Surrogate-model predictions

ML-HSE06 predicts that one Mn atom in place of a host Ti atom with the Li_Sr substitutional defect as its nearest neighbour in tetragonal SrTiO3 (I4/mcm) has a pair binding energy at total charge -3 of -0.14 eV. ML-estimated HSE06 gives a complex of the Li interstitial and interstitial H at nearest-neighbour separation in monoclinic HfO2 a binding energy for H_i(-1) + Li_i(+1) → H_i–Li_i(0) of 0.6 eV.